Compound  Space group  System  Functional  Remark  Formation energy with Fermi level at valence band top (charge +2) [eV]
ordered Ga₀.₅Al₀.₅Sb  I4̄2d  substitutional holmium on the gallium site (Ho_Ga), optimal growth conditions for forming the defect  ML-r2SCAN+rVV10 with HSE06 band edges  further charges may be stable  3.05
In7AlP8  F-43m  interstitial P, in the growth that favours it most  ML-r2SCAN+rVV10 with HSE06 band edges  further charges may be stable  2.02
indium sesquitelluride  I4₁/amd  substitutional iron on the indium site (Fe_In), optimal growth conditions for forming the defect  ML-r2SCAN with HSE06 band edges  further charges may be stable  1.03
Zn₂DyTaO₆  P2₁/c  vacancy on the dysprosium sublattice (V_Dy), optimal growth conditions for forming the defect  ML-r2SCAN with HSE06 band edges  further charges may be stable  3.10
BaTmCuS3  Pnma  S on Cu's site, in the growth that favours it most  ML-r2SCAN+rVV10 with HSE06 band edges  further charges may be stable  1.27
BaO  Fm-3m  Ni on Ba's site, in the growth that favours it most  ML-r2SCAN with HSE06 band edges  further charges may be stable  0.50
BiB3O6  P21/c  N on O's site, in the growth that favours it most  ML-r2SCAN with HSE06 band edges  further charges may be stable  0.85
Ca2SiO4  P21/c  interstitial Ca, in the growth that favours it most  ML-r2SCAN with HSE06 band edges  further charges may be stable  -3.76